Sb2Se2O homobilayer
functional: ML-r²SCAN+rVV10
remark: this method failed a lab check
work of separation: 0.327 J/m²

Re(0001) on MoO3(100) (molybdite structure)
functional: ML-r²SCAN+rVV10 with HSE06 band edges
electron barrier: 0.40 eV

orthorhombic YSc7Al8Zn16O40 in Cmc21
functional: ML-DFT-r2SCAN
electron effective mass: 0.44 electron masses

monoclinic As2Te3(201) deposited on tetragonal BaNb7O9(001)
functional: ML-r²SCAN+rVV10
remark: this method failed a lab check
work of separation: 0.80 J/m²